Predictions of a model fitted to DFT for known or invented materials (not calculations).

crystal & space group & method & ν$_d$ \\
\hline
F$_3$In & No. 221 & ML-r2SCAN shifted to the HSE06 gap & 72 \\
BeCl$_4$H$_4$K$_4$Zn & No. 62 & ML-r2SCAN shifted to the HSE06 gap & 40.5 \\
CaCl$_4$Ge & No. 12 & ML-r2SCAN+rVV10 shifted to the HSE06 gap & 21.2 \\
Al$_3$Au$_6$Co$_3$O$_{21}$Tb & No. 44 & ML-r2SCAN shifted to the HSE06 gap & 8.7 \\
GaKS$_3$ & No. 14 & ML-r2SCAN+rVV10 shifted to the HSE06 gap & 18.8 \\
RbLuSiO4 & P21/m & ML-r2SCAN shifted to the HSE06 gap & 64 \\
F$_5$MgW & No. 14 & ML-r2SCAN+U shifted to the HSE06 gap & 55.5 \\
AlLuO$_5$Si & No. 144 & ML-r2SCAN shifted to the HSE06 gap & 70 \\